# A fitted model's guesses for possibly hypothetical materials (not first-principles results)

Al2Zn3Ge10 (Cmc21) (at 300 K) was studied in ML-r²SCAN, where its isotopically pure lattice thermal conductivity equals 4.9 W/(m K).

thulium pentaphosphide (P2<sub>1</sub>/m, no. 11) (at 300 K) was studied in ML-r²SCAN, where its isotopically pure lattice thermal conductivity equals 7.7 W/(m K).

Mg4Sn4Sb6As3P (C2) (at 300 K) was studied in ML-r²SCAN+rVV10, where its isotopically pure lattice thermal conductivity equals 4.9 W/(m K).

Within ML-r²SCAN+rVV10, Y2MgSe4 (Pnma) (at 300 K) is found to have an isotopically pure lattice thermal conductivity of 3.00 W/(m K).

Within ML-r²SCAN+rVV10, Al<sub>20</sub>Ga<sub>10</sub>C<sub>9</sub>N<sub>18</sub> (R3m, no. 160) is found to have a mean lattice thermal conductivity with one isotope of each element at 300 K by the Boltzmann equation in r2SCAN of 97 W/(m K).

RbHf<sub>2</sub>ScSb<sub>2</sub>S<sub>9</sub> (Cm, no. 8) (temperature: 300) was studied in ML-r²SCAN, where its mean lattice thermal conductivity with one isotope of each element at 300 K by the Boltzmann equation in r2SCAN equals 1.23 W/(m K).

Cs6MnS4 (P63mc) (at 300 K) was studied in ML-r²SCAN, where its isotopically pure lattice thermal conductivity equals 0.60 W/(m K).

Within ML-r²SCAN+rVV10, KGe<sub>3</sub>As<sub>2</sub>P (P2<sub>1</sub>, no. 4) (temperature: 300) is found to have a mean lattice thermal conductivity with one isotope of each element at 300 K by the Boltzmann equation in r2SCAN of 2.12 W/(m K).

Li<sub>2</sub>InGa<sub>2</sub>Te<sub>4</sub>Se<sub>3</sub> (P-1, no. 2) (at 300 K) was studied in ML-r²SCAN, where its isotopically pure lattice thermal conductivity equals 1.28 W/(m K).

dimagnesium silicate (Pmma, no. 51) (at 300 K) was studied in ML-r²SCAN, where its isotopically pure lattice thermal conductivity equals 14.4 W/(m K).

Within ML-r²SCAN+rVV10, Li6CaCd2Sn3S12 (C2) (temperature: 300) is found to have a mean lattice thermal conductivity with one isotope of each element at 300 K by the Boltzmann equation in r2SCAN of 2.79 W/(m K).

Within ML-r²SCAN, CsAgHfTe<sub>3</sub> (Cmcm, no. 63) (temperature: 300) is found to have a mean lattice thermal conductivity with one isotope of each element at 300 K by the Boltzmann equation in r2SCAN of 0.92 W/(m K).